Predictions of a model fitted to DFT.

With ML-r²SCAN+rVV10, we obtain for monolayer PbI2 on CoSi2(111) a unrelaxed work of separation of 0.25 J/m².

With ML-r²SCAN+rVV10, we obtain for the tungsten diselenide monolayer/vanadium nitride (100) interface a unrelaxed work of separation of 0.53 J/m².

With ML-r²SCAN+rVV10, we obtain for the MoSSe monolayer (S side down)/yttrium(0001) interface a unrelaxed work of separation of 2.52 J/m².

Calculations on the hafnium disulfide monolayer/titanium(0001) interface with ML-r²SCAN+rVV10 yield a unrelaxed work of separation of 3.16 J/m².

With ML-r²SCAN+rVV10, we obtain for the hafnium diselenide monolayer/zirconium silicon selenide interface a unrelaxed work of separation of 0.26 J/m².

With ML-r²SCAN+rVV10, we obtain for the hafnium diselenide monolayer/Cu3Au(111) interface a unrelaxed work of separation of 0.75 J/m².

With ML-r²SCAN+rVV10, we obtain for the hafnium diselenide monolayer/bismuth(01-12) interface a unrelaxed work of separation of 0.34 J/m².

With ML-r²SCAN+rVV10, we obtain for monolayer phosphorene on In(101) a unrelaxed work of separation of 0.51 J/m².

With ML-r²SCAN+rVV10, we obtain for monolayer MoSe2 on Pt(100) a unrelaxed work of separation of 1.43 J/m².

With ML-r²SCAN+rVV10, we obtain for monolayer α-In2Se3 (tetrahedral In down) on Pb(110) a unrelaxed work of separation of 0.33 J/m².

With ML-r²SCAN+rVV10, we obtain for monolayer GaTe on Ca2N a unrelaxed work of separation of 1.48 J/m².

Calculations on the tungsten diselenide monolayer/rhodium(110) interface with ML-r²SCAN+rVV10 yield a unrelaxed work of separation of 1.39 J/m².

Calculations on the molybdenum disulfide monolayer/niobium diselenide interface with ML-r²SCAN+rVV10 yield a unrelaxed work of separation of 0.30 J/m².

With ML-r²SCAN+rVV10, we obtain for the molybdenum disulfide monolayer/Ti3C2Cl2 interface a unrelaxed work of separation of 0.29 J/m².

With ML-r²SCAN+rVV10, we obtain for the zirconium diselenide monolayer/tantalum nitride (100) interface a unrelaxed work of separation of 1.69 J/m².

With ML-r²SCAN+rVV10, we obtain for the phosphorene monolayer/antimony(01-12) interface a unrelaxed work of separation of 0.40 J/m².